Estimates, from a fitted model

Table. ML-estimated band gap [electronvolts].
CaCd0.2Zn0.8C2O6, 5.6
Rb0.01Na0.99In3Se5, 2.2
KSiAgS3, 3.1
O2Rb4Se2Sn, 2.5
Rh0.1Fe0.9Mn1.9O4, 1.6
AgBTe2, 2.1
AgGaSn5Se12, 1.2
CaGa2P2O7, 5.6